ML-DFT-r2SCAN gives monoclinic Th3CN3 in #12 a predicted energy gap of 0.05 eV.

ML-DFT-r2SCAN predicts that BiZr on amorphous SiO2 (remark: a learned potential made the glass) has an unrelaxed work of separation of 0.15 J m⁻².

ML-DFT-r2SCAN gives I-doped Ag at 800 K a grain boundary segregation free energy of -0.60 eV.

ML-DFT-r2SCAN predicts that orthorhombic LiLa3O5 in #62 has a formation energy of -3.39 eV atom⁻¹.

ML-r²SCAN+rVV10 predicts that monoclinic HgAgS in #12 has an electron band mass of 0.36 m0.

ML-DFT-r2SCAN gives the Y3Si5/In2AsP(001) contact an interface energy E_int of -0.07 J m⁻².

ML-DFT-HSE06 predicts that La2ZnO5 in P21/c has a formation energy of -2.52 eV atom⁻¹.

an ML model of the study of adsorption in HSE06 (starting from r²SCAN's structures) predicts that the (011) facet of orthorhombic Ti4Nd3Ge4 in #71 has a HSE06 ΔE_ads(O) of -2.85 eV.

ML-DFT-r2SCAN predicts that amorphous 65HfO2–33.5SiO2–1.5Al2O3 (mol%) (remark: a learned potential made the glass) has a low-frequency dielectric constant of 12.1.

ML-DFT-r2SCAN predicts that tetragonal Zn8Pd4Ca in #139 has a formation energy of -0.46 eV atom⁻¹.

ML-DFT-r2SCAN predicts that rhombohedral Au3NiSc4 in #166 has a B_0 of 115 GPa.

ML-DFT-r2SCAN predicts that the NiSb/In2AsP(001) contact has an interface energy E_int of 0.80 J m⁻².